Surrogate-model predictions

| formula | theory | remark | result |
|---|---|---|---|
| Fm-3m MgS (100) with an I4/mmm Sr2ZnN2 (001) overlayer | ML-predicted r²SCAN+rVV10 | - | separation work 0.9 J/m^2 |
| F-43m CdTe(100) on P42/mnm FeF2(001) | ML-predicted r²SCAN+rVV10 | - | separation work 0.7 J/m^2 |
| R-3m Ti5Al2C3 (0001) with an I4_1/amd YSi2 (101) overlayer | ML-predicted r²SCAN+rVV10 | - | separation work 3.6 J/m^2 |
| I222 Ag2BaSnSe4 (010) with a R-3m Sb (0001) overlayer | ML-predicted r²SCAN+rVV10 | this method failed a lab check: work of separation | separation work 0.3 J/m^2 |
| P63/mmc V2GaC(0001) on P21/m HfS3(001) | ML-predicted r²SCAN+rVV10 | this method failed a lab check: work of separation | separation work 3.4 J/m^2 |
| Be (0001) on a BaO-terminated cubic perovskite-structured BaZrO3 (001) substrate | ML-predicted r²SCAN+rVV10 | this method failed a lab check: a work of adhesion's change between two substrates | ideal work of separation (W_sep) 0.9 J/m^2 |
| R-3m NaRhO2 (0001) with a P6_3/mmc Ti (0001) overlayer | ML-predicted r²SCAN+rVV10 | this method failed a lab check: work of separation | separation work 0.8 J/m^2 |
| P4_2/mnm CoGa3 (100) with a P6_3/mmc Sm (0001) overlayer | ML-predicted r²SCAN+rVV10 | - | separation work 2.9 J/m^2 |
| P63/mmc Ti2GaN(0001) on 6H SiC(0001)B | ML-predicted r²SCAN+rVV10 | this method failed a lab check: work of separation | separation work 6.2 J/m^2 |
| P6/mmm NbB2 (0001) with a P6_3/mcm Zr5Al3C (10-10) overlayer | ML-predicted r²SCAN+rVV10 | - | separation work 4.3 J/m^2 |
| Fddd Ag2SO4 (011) with a P2_1/c LaTaO4 (100) overlayer | ML-predicted r²SCAN+rVV10 | - | separation work 1.2 J/m^2 |
| P6/mmm TiB2 (10-12) with a Pm-3m VIr3 (100) overlayer | ML-predicted r²SCAN+rVV10 | - | separation work 5.5 J/m^2 |
| Cmcm InBr (010) with a P6_3/mmc Ti3Al (10-10) overlayer | ML-predicted r²SCAN+rVV10 | this method failed a lab check: work of separation | separation work 1.9 J/m^2 |
| Fd-3m YPt2(110) on I-42m Cu2ZnGeS4(001) | ML-predicted r²SCAN+rVV10 | this method failed a lab check: work of separation | separation work 1.9 J/m^2 |
| I-42d ZnSnP2 (100) with a Fm-3m Au (100) overlayer | ML-predicted r²SCAN+rVV10 | this method failed a lab check: work of separation | separation work 1.5 J/m^2 |
| P4/mmm TiAlN2 (001) [rock salt (100)] with a P6/mmm YB2 (11-20) overlayer | ML-predicted r²SCAN+rVV10 | - | separation work 2.3 J/m^2 |
| Pnma LaYO3 (100) with a Cmc2_1 BaZnF4 (010) overlayer | ML-predicted r²SCAN+rVV10 | - | separation work 1 J/m^2 |
| I4/mcm W2B(211) on I4/mcm W5Si3(110) | ML-predicted r²SCAN+rVV10 | - | separation work 5.2 J/m^2 |
| P2_1/c BaO2H2 (001) with an Im-3m Nb (111) overlayer | ML-predicted r²SCAN+rVV10 | this method failed a lab check: work of separation | separation work 1.6 J/m^2 |
| R-3c GaF3 (10-14) with a P4_2/mnm MgSb2O6 (001) overlayer | ML-predicted r²SCAN+rVV10 | - | separation work 1.8 J/m^2 |
| C2/m NbSb2(10-1) on Fm-3m RbCl(100) | ML-predicted r²SCAN+rVV10 | this method failed a lab check: work of separation | separation work 0.2 J/m^2 |
| I4mm Pb2ZrTiO6 (100) [perovskite (110)] with an I4/mmm In (101) overlayer | ML-predicted r²SCAN+rVV10 | this method failed a lab check: work of separation | separation work 0.8 J/m^2 |
| P4/nmm BaHCl (101) with a P6_3/mmc SrAgP (10-14) overlayer | ML-predicted r²SCAN+rVV10 | - | separation work 0.9 J/m^2 |
| Fm-3m BaSe (100) with a P4/nmm Ta2Se (001) overlayer | ML-predicted r²SCAN+rVV10 | this method failed a lab check: work of separation | separation work 0.4 J/m^2 |
| Fm-3m Pt (110) with a Pnma Co2Si (100) overlayer | ML-predicted r²SCAN+rVV10 | - | separation work 4.4 J/m^2 |
| Fm-3m Cu(110) on Pnma BaCO3(001) | ML-predicted r²SCAN+rVV10 | this method failed a lab check: work of separation | separation work 0.5 J/m^2 |
| Cmcm ZrSi2 (021) with a Fm-3m Rh (110) overlayer | ML-predicted r²SCAN+rVV10 | - | separation work 4.8 J/m^2 |
| TiAl (101) on a rock salt-structured TiN (001) substrate | ML-predicted r²SCAN+rVV10 | this method has passed no lab check, and failed one on pairs that react | ideal work of separation (W_sep) 2 J/m^2 |
| R-3m Al4C3(0001) on Fdd2 Au2O3(100) | ML-predicted r²SCAN+rVV10 | - | separation work 2.3 J/m^2 |
| Pnma NdBO3 (100) with a P6/mmm YCu5 (10-10) overlayer | ML-predicted r²SCAN+rVV10 | this method failed a lab check: work of separation | separation work 1.7 J/m^2 |
| P4/nmm BiOCl (001) with a P6_3mc PbI2 (0001) overlayer | ML-predicted r²SCAN+rVV10 | - | separation work 0.2 J/m^2 |
| Fm-3m NdS (100) with a Fm-3m TiN (100) overlayer | ML-predicted r²SCAN+rVV10 | - | separation work 1.1 J/m^2 |